Al₁₀Os₁₃Au₁₃ (space group P3̄m1) was studied in ML-r²SCAN, where its shear modulus μ equals 64 GPa. Within ML-r²SCAN, Au₂W₄O₁₃ (space group P1̄) is found to have a shear modulus μ of 24.7 GPa. Ca2Y6Cu3Si10 (space group P-43m) was studied in ML-r²SCAN, where its shear modulus μ equals 57 GPa. Sc4AuGaO (space group P1) was studied in ML-r²SCAN, where its shear modulus μ equals 49 GPa.